Formula	Symmetry	Theory	Bulk modulus K [GPa]
Ni13Cu3	Amm2	ML-r2SCAN meta-GGA	207
Bi3InO6	Pa-3	ML-r2SCAN meta-GGA	70
V6GeC3	P2_13	ML-r2SCAN meta-GGA	243
VTl2NpNaO8	C222	ML-r2SCAN meta-GGA	46.5
AuCdMgCa	F-43m	ML-r2SCAN meta-GGA	55
Ge3O4N2H2	I-42m	ML-r2SCAN meta-GGA	38.9
GaIr2Nb2Sb	I-42d	ML-r2SCAN meta-GGA	191
Pt2BeAl	P21	ML-r2SCAN meta-GGA	202
Ca2Pb3Ge3O11	P-1	ML-r2SCAN+rVV10	54
Mg7MnP8Al8O32	C2	ML-r2SCAN meta-GGA	109
Si3Ru11Pt9Rh9	Pm-3m	ML-r2SCAN meta-GGA	290
TaHf3Se8	R-3m	ML-r2SCAN meta-GGA	26.9
Ni3Ir3Cu2	C2/m	ML-r2SCAN meta-GGA	250
Au2Sr4Br	R-3m	ML-r2SCAN+rVV10	25.7
Co6GeCa	Pmma	ML-r2SCAN meta-GGA	116
ZnGaIr2Fe2Zr2	P-4m2	ML-r2SCAN meta-GGA	166
W2Sn2Mn4Mg5Li2	Pmmm	ML-r2SCAN meta-GGA	65
Pd8Se	P-62m	ML-r2SCAN meta-GGA	164
Ba2Mn2FeAlO7	Ima2	ML-r2SCAN+U	102
Ca6AgZn	I4/mmm	ML-r2SCAN meta-GGA	24.1
Li2Hf2Sb2N2O7	P4/mmm	ML-r2SCAN meta-GGA	171
Co6CrW4Si	R-3m	ML-r2SCAN meta-GGA	289
Ba2In2Al	Pmc21	ML-r2SCAN meta-GGA	29.3
OsRa3LiO6	C2	ML-r2SCAN meta-GGA	83